MgTi2Pt4Zn (P-62m), Zn and Pt on each other's sites, charge: 0 | ML-r²SCAN | formation energy of a close antisite pair 0.75 eV
orthorhombic Ba₂PdF₆(100)/orthorhombic inverse perovskite Sr₃SiO(100) junction | ML-r2SCAN+rVV10 with HSE06 band edges | VBO (film − the substrate) -3.19 eV
Ni(111) on Ti-ended Ti2AlN(0001) (211 MAX structure) | ML-r2SCAN+rVV10 (remark: this method failed a lab check) | interfacial work of separation 5.62 J/m^2
AlAsSb (Sb fraction 0.6875)–In₀.₅Al₀.₅As₀.₇₅P₀.₂₅ heterointerface, strained to InP (001) | ML-HSE06+SOC (remark: this method failed a lab check) | CBO (second layer − the first layer) -0.29 eV
ScPd₆Cu (No. 123) | ML-r²SCAN | bulk modulus 167 GPa
stannite-type Cu₂MnGeSe₄, missing copper atom (V_Cu) | ML-DD-RSH-CAM (remark: further charges may be stable) | acceptor ionization energy (-/0) 0.06 eV
Ta₀.₃₇Ti₀.₃₅Mg₀.₂₃Si₀.₀₅Ox glass | ML-r²SCAN (remark: a learned potential made the glass) | formation energy per atom -2.90 eV/atom
BaCoN (001) (No. 123) | ML-r²SCAN | electron work function 1.77 eV
scheelite-type sodium bismuth tungstate (001) (No. 82), from the bulk band edges | ML-HSE | IP 8.25 eV
tetragonal nickel rhodite | ML-HSE | effective mass of a hole (m*h) 3.00 mₑ
amorphous Hf71Si17Fe12 oxynitride with 24% N | ML-r2SCAN+rVV10 (remark: a learned potential made the glass) | mass density 8.23 g/cm^3
Sc₄Ir₂Pt (No. 227) | ML-r²SCAN | bulk modulus 138 GPa
Ag₅NbO₄F₂ (No. 38) | ML-HSE | estimated energy band gap 1.87 eV
La₆CoRuSi₂ (No. 139) | ML-r²SCAN | heat of formation -0.40 eV/atom
BaAl2O4 (Pnma) | ML-r2SCAN+U and HSE06 | electronic part of the relative permittivity (εel) 3.39
amorphous Al₂O₃/crystalline Ta₃Zn interface | ML-r²SCAN (remark: a learned potential made the glass; this method failed a lab check) | metal gate effective work function 3.94 eV